Properties predicted by machine learning for real and hypothetical materials (not simulated directly):

## orthorhombic Mn2NPY [Cmcm, No. 63]
ML-DFT (r2SCAN) results
intrinsic resistivity at 300 K: 76 μΩ·cm

## Nd2O2(TeO4) [P2/m], interstitial O, in the growth that favours it most
ML-r2SCAN with HSE06 band edges results
remark: further charges may be stable
formation energy ΔEf with the Fermi level at the center of the bandgap: 2.20 eV